formula; space group; system; method; remark; result
junction between Ga₀.₁₈₇₅In₀.₈₁₂₅P and InP₀.₅₆₂₅As₀.₄₃₇₅, (001) orientation, at the in-plane lattice constant of AlAs₀.₂₅Sb₀.₇₅; -; -; ML-HSE06 + SOC; this method failed a lab check; conduction band offset ΔEc (positive if lower in the first layer) -0.20 eV
InGa₂N₃; Cmc2₁; -; ML-DFT (r2SCAN); -; bulk modulus B 177 GPa
Mn3Te4; P63/m; (23-50) surface; an ML model of the study of adsorption in HSE06 (starting from r²SCAN's structures); -; hydrogen adsorption energy calculated with the HSE06 hybrid functional 0.24 eV
CaCu; Cmcm; (010) surface; ML-RPBE; -; H adsorption energy (RPBE) -0.34 eV